Machine-learning estimates, not calculations

Within ML-HSE06, interstitial Be beside a V_Al vacancy in wurtzite AlN in P63mc (remark: shallow levels aren't counted) is found to have a +2/+1 ionization level above the VBM of 0.22 eV.
Be on Sn's site next to interstitial N in rutile SnO2 in P42/mnm was studied in estimated HSE06 (remark: shallow levels aren't counted), where its thermodynamic charge transition level (+1/0) from the valence band equals 1.86 eV.
Within ML-HSE06, Si replacing a B atom next to a Li_i interstitial in cubic BAs in F-43m (remark: shallow levels aren't counted) is found to have a transition level above valence band (+2/0) of 1.58 eV.
Within ML-HSE06, substitutional Nb on the Be site immediately neighbouring S substituting for O in wurtzite BeO (remark: shallow levels aren't counted) is found to have a E(-1/-2) − E_VBM of 8.76 eV.